Formula	Space group	Case	Method	Result
ruthenium (Ru)	P6_3/mmc	dilute-limit Ti incorporation	ML-r²SCAN	ΔH_sol (elemental solute reference) -1.09 eV
ordered CdSe0.8S0.2	R3m	-	an ML model of an optimally tuned hybrid with spin-orbit coupling	estimated energy gap 1.85 eV
RbHg2MnBr8	P-1	-	ML-r²SCAN+U	me* 4.3 mₑ
Cr13Mn3	Amm2	-	ML-r²SCAN	estimated energy gap 0.00 eV